Surrogate-model predictions

| Compound | Theory | Remark | Work of separation [J m-2] |
|---|---|---|---|
| NaHoS2(10-14)/InGaN2(100) [wurtzite (11-20)] | ML-estimated r2SCAN+rVV10 | - | 1.51 |
| NbGa3(001)/CuAlTe2(001) | ML-estimated r2SCAN+rVV10 | this method failed a lab check: work of separation | 1.63 |
| InTe(100)/Ir(100) | ML-estimated r2SCAN+rVV10 | - | 2.39 |
| P4/mbm Nb3Si2(100) on Fm-3m Ag(111) | ML-estimated r2SCAN+rVV10 | - | 2.48 |
| ZnCN2(110)/Ca3SnO(110) | ML-estimated r2SCAN+rVV10 | - | 1.19 |
| Pnma Pt2Ge3(100) on P63/mmc TlInS2(0001) | ML-estimated r2SCAN+rVV10 | this method failed a lab check: work of separation | 0.69 |
| Ru(10-11)/PdTe2(0001) | ML-estimated r2SCAN+rVV10 | - | 2.45 |
| Pm-3m TiRe(110) on P4/mmm NbIr(110) | ML-estimated r2SCAN+rVV10 | - | 5.56 |